Machine-learning estimates, not calculations

formula; symmetry; case; functional; remark; result
3C-SiC; F-43m; As on Si's site next to interstitial Cl; estimated HSE; shallow levels aren't counted; ε(2+/0) − Ev 1.51 eV
monoclinic HfO2; -; Ru diffusing interstitially, charge state +2; ML-HSE; -; migration barrier 3.77 eV
alpha-GaN; -; F-Na pair (F_{i}–Na_{i}); ML-estimated HSE; -; Eb (F_{i} (q = +1) + Na_{i} (q = +1) ⇌ (F_{i}-Na_{i}) (q = +2), positive means attraction) -0.03 eV
diamond cubic Si; Fd-3m; Ag-Cu pair (Ag_{Si}–Cu_{i}); ML-HSE; shallow levels aren't counted; ε(+/0) − Ev 0.41 eV
baddeleyite (ZrO2); -; Ba-Mg pair (Ba_{Zr}–Mg_{Zr}); ML-HSE; shallow levels aren't counted; ε(0/2-) − Ev 1.4 eV
Al2O3; C2/m; W migration by the interstitial mechanism, θ-phase, charge +1; estimated r²SCAN; -; migration barrier 0.84 eV
β-Ga2O3; -; Sb-Ti pair (Sb_{Ga}–Ti_{Ga}); surrogate HSE; -; Eb (Sb_{Ga} (q = 0) + Ti_{Ga} (q = +1) ⇌ (Sb_{Ga}-Ti_{Ga}) (q = +1), positive means attraction) 0.15 eV
HfSiO4; I41/amd; In-Ta pair (In_{Hf}–Ta_{Si}); ML-predicted HSE; shallow levels aren't counted; Ec − ε(-/2-) 1.06 eV